Estimated by a model fitted to DFT

* 4H-SiC, Li_i defect paired with Sn occupying one Si site at nearest-neighbour distance: estimated HSE06 binding energy (positive if they attract) (Fermi level at the conduction band's bottom) 0.34 eV
* zircon, ZrSiO4, single Mg atom replacing Si in the first coordination shell of Ca substituting for Si: surrogate HSE06 binding energy for Ca_Si(0) + Mg_Si(-2) → Ca_Si–Mg_Si(-2) 0.8 eV
* wurtzite AlN (space group P63mc), nearest-neighbour configuration of an interstitial Cl atom and C occupying one Al site: ML-HSE06 binding energy (positive if they attract) (C_Al(+1) + Cl_i(0) → C_Al–Cl_i(+1)) 2.07 eV
* monoclinic HfO2, Be_Hf-N_i complex: ML-predicted HSE06 binding energy (positive if they attract) (Be_Hf(-2) + N_i(-1) → Be_Hf–N_i(-3)) 0.3 eV
* rutile SnO2 (space group P42/mnm), complex of Na substituting for Sn and Ta substituting for Sn: ML-HSE06 binding energy (attraction positive) for Na_Sn(-3) + Ta_Sn(+1) → Na_Sn–Ta_Sn(-2) 1.8 eV
* β-Si3N4, vacant Si site immediately neighbouring an interstitial Cr atom: ML-predicted HSE06 stabilization energy of the pair in v_Si(0) + Cr_i(+2) → v_Si–Cr_i(+2) 4.57 eV
* bulk 2H-WS2, vacancy left by a missing W atom with Re on the W sublattice as its nearest neighbour: surrogate HSE06 binding energy (positive if they attract) (Fermi level at the valence band's top) 0.39 eV
* HfZrO4 (space group Pc), nearest-neighbor pair of a lithium atom at an interstitial site and silver on the hafnium site, an ordered alloy: ML-estimated HSE06 energy gain upon Ag_Hf(-1) + Li_i(+1) → Ag_Hf–Li_i(0) 0.8 eV
* diamond cubic Si (space group Fd-3m), Pd_Si-F_i complex: ML-estimated HSE06 binding energy (positive if they attract) (Pd_Si(0) + F_i(-1) → Pd_Si–F_i(-1)) 0.94 eV
* monoclinic ZnGaInO4 (space group P2/m, monoclinic), complex formed by Nb on the In site and the vanadium interstitial, an ordered alloy: estimated HSE06 binding energy (positive if they attract) (Nb_In(+2) + vanadium_i(+3) → Nb_In–vanadium_i(+5)) -1.39 eV
* bulk hexagonal BN, Mg on B's site next to Mn on B's site: ML-estimated HSE06 binding energy (positive if they attract) (Fermi level at the conduction band's bottom) -0.48 eV
* monoclinic ZrO2, P_O substitution paired with W at a Zr site: estimated HSE06 pair binding energy at total charge 0 1.03 eV